Within ML-r2SCAN, Ag1 Ce1 Sn1 [#186] is found to have a resistivity–mean free path product along the best axis of 279 ×10⁻¹⁶ Ω m².

Within ML-DD-r²SCANH with spin-orbit coupling, Bi1 Ga1 O3 [#15] is found to have a DD-r2SCANH minimum direct gap minus fundamental gap of 0.14 eV.

In1 Sc1 V2 W1 Zr4 [#10] was studied in ML-r2SCAN, where its FM stabilisation energy against the most favourable competing order equals -62 meV per magnetic atom.

Within ML-r2SCAN, K4Li3F9 [Fm-3m] (at 300 K) is found to have a thermal diffusivity of the lattice of 0.6 mm²/s.

Within ML-r2SCAN, Li2 S4 Si1 Sr1 [#121] is found to have a frequency of the uppermost LO branch as q → 0 of 567 1/cm.

NaAlSn2Sb4 [I-4] was studied in ML-r2SCAN, where its α_h equals 0.18.

RaLaMgTaO6 [F-43m] was studied in ML-r2SCAN, where its average volume per atom equals 13 Å³ per atom.

Ag2 Au7 Sr3 [#166] was studied in ML-r2SCAN, where its ρλ along the worst axis equals 22 ×10⁻¹⁶ Ω m².

Within ML-r2SCAN, La2 Ni6 Si1 [#189] is found to have a solar absorptance of an opaque sample of 40 %.

Sm2Cu(SO4)2(TeO3)2 [P-1] was studied in ML-r2SCAN (remark: 4f levels left out), where its estimated hydrostatic deformation potential of the lowest direct gap (dE/d ln V) equals -0.9 eV.

Within ML-HSE06, Al1 Na1 O8 Se2 [#2] is found to have an optical birefringence of 0.04.

Ca2 P1 Pd4 S2 Zn12 [#99] was studied in ML-r2SCAN, where its ε″ (interband, 3 eV) equals 11.